Surrogate-model predictions

At the ML-predicted r²SCAN+rVV10 level, an orthorhombic GdAlO3(100)/orthorhombic Si2N2O(110) junction shows a separation work of 2.33 J m⁻². At the ML-predicted r²SCAN+rVV10 level, a β-WP2(010)/cubic TmMg(110) junction shows a separation work of 3.14 J m⁻².